formula  space group  system  theory  result
YIr/α-Ga2O3(11-20) metal-semiconductor junction  -  -  ML-r²SCAN  interfacial energy -3.23 J m⁻²
Mg2GaNbO6  P2_1/c  neutral missing O atom (v_O), O-rich  ML-r²SCAN  E_form 5.79 eV